Machine-learning estimates, not calculations

ML-predicted r2SCAN+rVV10 gives 1:2 ordered perovskite Ba3MgNb2O9 (01-11) covered by tetragonal V3B2 (100) (remark: this method failed a lab check: work of separation) a work per unit area to separate the interface into two free surfaces of 2.7 J/m^2. ML-predicted r2SCAN+rVV10 predicts that cubic InP (100) covered by tetragonal Rb2HgO2 (001) has a work per unit area to separate the interface into two free surfaces of 0.8 J/m^2. ML-predicted r2SCAN+rVV10 predicts that orthorhombic YGe (111) covered by cubic AuZn (100) has a work per unit area to separate the interface into two free surfaces of 2.1 J/m^2. ML-predicted r2SCAN+rVV10 predicts that cubic Rb2TeCl6 (100) covered by monoclinic TaON (100) has a work per unit area to separate the interface into two free surfaces of 0.4 J/m^2. ML-predicted r2SCAN+rVV10 predicts that cubic Cu3TaSe4 (110) covered by CsCl-type NdHg (110) (remark: this method failed a lab check: work of separation) has a work per unit area to separate the interface into two free surfaces of 1.4 J/m^2. ML-predicted r2SCAN+rVV10 predicts that P63/mmc AuSn(10-10) on P63/mmc Zr(10-10) has a work per unit area to separate the interface into two free surfaces of 2.8 J/m^2. ML-predicted r2SCAN+rVV10 gives hexagonal AgCoO2 (0001) covered by CsCl-type ThTe (110) (remark: this method failed a lab check: work of separation) a work per unit area to separate the interface into two free surfaces of 1.7 J/m^2. ML-predicted r2SCAN+rVV10 gives trigonal MgAl2C2 (0001) covered by C40 NbGe2 (0001) (remark: this method failed a lab check: work of separation) a work per unit area to separate the interface into two free surfaces of 1.8 J/m^2. ML-predicted r2SCAN+rVV10 predicts that chalcopyrite AgAlTe2 (101) covered by PuBr3-type DyCl3 (010) has a work per unit area to separate the interface into two free surfaces of 0.2 J/m^2. ML-predicted r2SCAN+rVV10 predicts that chalcopyrite CuAlTe2 (001) covered by cubic ErSb (100) (remark: this method failed a lab check: work of separation) has a work per unit area to separate the interface into two free surfaces of 0.7 J/m^2. ML-predicted r2SCAN+rVV10 gives I4/mcm Ta5Si3(110) on I41md NbP(001) a work per unit area to separate the interface into two free surfaces of 4.5 J/m^2. ML-predicted r2SCAN+rVV10 gives defect chalcopyrite ZnAl2Te4 (100) covered by tetragonal Ba3In2O6 (001) a work per unit area to separate the interface into two free surfaces of 0.3 J/m^2. ML-predicted r2SCAN+rVV10 predicts that I4/mmm TiAl3(101) on P42/mnm TiO2(101) (remark: this method failed a lab check: work of separation) has a work per unit area to separate the interface into two free surfaces of 2.5 J/m^2. ML-predicted r2SCAN+rVV10 gives P4/mmm CoPt(101) on P6422 TaSi2(0001) a work per unit area to separate the interface into two free surfaces of 4.7 J/m^2. ML-predicted r2SCAN+rVV10 predicts that P6/mmm TaB2(10-11) on P42/mnm GeO2(100) (remark: this method failed a lab check: work of separation) has a work per unit area to separate the interface into two free surfaces of 1 J/m^2. ML-predicted r2SCAN+rVV10 predicts that Pm-3m TbMg(110) on P63/mcm Ti5Si3(10-10) has a work per unit area to separate the interface into two free surfaces of 2.8 J/m^2. ML-predicted r2SCAN+rVV10 gives Fm-3m Ag(111) on Cmcm ScGe(010) a work per unit area to separate the interface into two free surfaces of 1.7 J/m^2. ML-predicted r2SCAN+rVV10 gives Fm-3m TiC(100) on P63/mmc Ta3AlC2(0001) a work per unit area to separate the interface into two free surfaces of 4.3 J/m^2. ML-predicted r2SCAN+rVV10 predicts that P-62m Pd2Si(11-21) on P4/mbm Hf3Si2(110) has a work per unit area to separate the interface into two free surfaces of 3.9 J/m^2. ML-predicted r2SCAN+rVV10 gives the K (110)/MgO (001) interface (remark: this method failed a lab check: a work of adhesion's change between two substrates) a reversible work per unit area to separate the interface into two free surfaces of 0.2 J/m^2. ML-predicted r2SCAN+rVV10 predicts that hexagonal K3P (10-10) covered by trigonal La2O3 (0001) has a work per unit area to separate the interface into two free surfaces of 0.3 J/m^2. ML-predicted r2SCAN+rVV10 gives the Ti (0001)/Al-terminated Ti2AlN (0001) interface (remark: this method has passed no lab check, and failed one on pairs that react) a reversible work per unit area to separate the interface into two free surfaces of 3.9 J/m^2. ML-predicted r2SCAN+rVV10 predicts that monoclinic Nb6C5 (021) covered by fcc Rh (100) has a work per unit area to separate the interface into two free surfaces of 4.2 J/m^2. ML-predicted r2SCAN+rVV10 predicts that R-3m Ti8C5(01-12) on Pnma TiB(001) has a work per unit area to separate the interface into two free surfaces of 5.5 J/m^2. ML-predicted r2SCAN+rVV10 predicts that tetragonal V8N (100) covered by orthorhombic YGe3 (001) has a work per unit area to separate the interface into two free surfaces of 3.5 J/m^2. ML-predicted r2SCAN+rVV10 gives the Pt (001)/Al-terminated Nb2AlC (0001) interface (remark: this method has passed no lab check, and failed one on pairs that react) a reversible work per unit area to separate the interface into two free surfaces of 5.8 J/m^2. ML-predicted r2SCAN+rVV10 predicts that cubic RbH (100) covered by fcc Co (110) (remark: this method failed a lab check: work of separation) has a work per unit area to separate the interface into two free surfaces of 1 J/m^2. ML-predicted r2SCAN+rVV10 gives olivine-type BeAl2O4 (010) covered by cubic LaPt2 (110) (remark: this method failed a lab check: work of separation) a work per unit area to separate the interface into two free surfaces of 1.7 J/m^2. ML-predicted r2SCAN+rVV10 gives cubic RuAl (111) covered by rhombohedral PdCoO2 (0001) a work per unit area to separate the interface into two free surfaces of 5 J/m^2. ML-predicted r2SCAN+rVV10 predicts that tetragonal Cu2ZnSnSe4 (001) covered by tetragonal Ga2AsP (001) [zincblende (100)] has a work per unit area to separate the interface into two free surfaces of 1.5 J/m^2. ML-predicted r2SCAN+rVV10 predicts that the Mg (0001)/VSi2 (0001) interface (remark: this method has passed no lab check, and failed one on pairs that react) has a reversible work per unit area to separate the interface into two free surfaces of 1.9 J/m^2. ML-predicted r2SCAN+rVV10 gives I4/mcm W5Si3(100) on Fm-3m LaBi(100) a work per unit area to separate the interface into two free surfaces of 1.8 J/m^2.